Estimated by a model fitted to DFT

## baddeleyite-type HfO2, F_O–Nb_Hf pair
estimated HSE06 results
E_b (isolated defects minus complex) for Fermi level at the conduction band minimum: 0.27 eV

## α-quartz SiO2 (P3221), Ca on Si's site next to Zr on Si's site
ML-HSE06 results
E_b (isolated defects minus complex) for Ca_Si^1+ + Zr_Si^0 -> (Ca_Si–Zr_Si)^1+: 0.68 eV

## 4H-SiC (P6_3mc), P_Si–v_C pair
ML-estimated HSE06 results
E_b (isolated defects minus complex) for P_Si^1+ + v_C^0 -> (P_Si–v_C)^1+: 1.15 eV

## monoclinic ZrO2, As_O–Ti_Zr pair
ML-predicted HSE06 results
E_b (isolated defects minus complex) for neutral pair from neutral constituents: 0.75 eV